Surrogate-model predictions for real and hypothetical materials (not calculations).

When Zn$_2$SbN$_3$ [Imm2] (300 K) is calculated with ML-r2SCAN meta-GGA, the median phonon MFP for thermal transport is 224 nm.
We ran ML-r2SCAN+rVV10 on KBa$_2$MgMn$_4$As$_5$ [P4mm] (300 K) and found that its median phonon MFP for thermal transport is 25.9 nm.
We ran ML-r2SCAN meta-GGA on Rb$_2$In$_4$SbAsSe$_4$ [P3m1] (300 K) and found that its median phonon MFP for thermal transport is 17.0 nm.
When La$_3$AuO$_6$ [P2/m] (300 K) is calculated with ML-r2SCAN meta-GGA, the median phonon MFP for thermal transport is 17.1 nm.